Estimated by a model fitted to DFT

We ran ML-predicted r2SCAN+rVV10 on the yttrium monoselenide (100)/orthorhombic strontium zirconate (101) interface (remark: this method failed a lab check: work of separation) and found that its work of interfacial separation is 1.49 J/m2.
We ran ML-predicted r2SCAN+rVV10 on the pentatungsten trisilicide (100)/titanium monosilicide (210) interface and found that its work of interfacial separation is 2.63 J/m2.
We ran ML-predicted r2SCAN+rVV10 on the MgAu(100)/titanium disilicide (010) [Fddd] interface and found that its work of interfacial separation is 2.28 J/m2.
When the tantalum nitride (10-11) [P-6m2]/Ba2Nb5O9(001) interface is calculated with ML-predicted r2SCAN+rVV10, the work of interfacial separation is 2.45 J/m2.
We ran ML-predicted r2SCAN+rVV10 on the YCo5(10-10)/platinum(II) sulfide (112) interface (remark: this method failed a lab check: work of separation) and found that its work of interfacial separation is 3.52 J/m2.
When the pentatantalum trisilicide (110)/ruthenium aluminide (110) interface is calculated with ML-predicted r2SCAN+rVV10, the work of interfacial separation is 4.62 J/m2.
When the Pd2Ge(11-21)/tin(100) interface is calculated with ML-predicted r2SCAN+rVV10, the work of interfacial separation is 1.71 J/m2.
We ran ML-predicted r2SCAN+rVV10 on the cobalt aluminide (100)/ScPt3(111) interface and found that its work of interfacial separation is 4.41 J/m2.
When the BaNbO3(100)/TiPtGe(110) interface is calculated with ML-predicted r2SCAN+rVV10 (remark: this method failed a lab check: work of separation), the work of interfacial separation is 2.11 J/m2.
When Pm-3m LuMg(110) on I41/amd HfSiO4(101) is calculated with ML-predicted r2SCAN+rVV10 (remark: this method failed a lab check: work of separation), the work of interfacial separation is 2.21 J/m2.
When the ThRh3(110)/LaMg(100) interface is calculated with ML-predicted r2SCAN+rVV10, the work of interfacial separation is 4.09 J/m2.
We ran ML-predicted r2SCAN+rVV10 on the Cu15Si4(110)/boron arsenide (110) interface (remark: this method failed a lab check: work of separation) and found that its work of interfacial separation is 2.06 J/m2.
When the dititanium carbide (110)/silver aluminate (10-10) interface is calculated with ML-predicted r2SCAN+rVV10 (remark: this method failed a lab check: work of separation), the work of interfacial separation is 2.69 J/m2.
When I41/amd Mo2N(001) on Pnma SrIn2O4(001) is calculated with ML-predicted r2SCAN+rVV10 (remark: this method failed a lab check: work of separation), the work of interfacial separation is 2 J/m2.
We ran ML-predicted r2SCAN+rVV10 on the nickel germanide (001)/AuSn(10-10) interface and found that its work of interfacial separation is 1.64 J/m2.
When Fm-3m Yb(111) on P4/mmm NbIr(110) is calculated with ML-predicted r2SCAN+rVV10, the work of interfacial separation is 2.74 J/m2.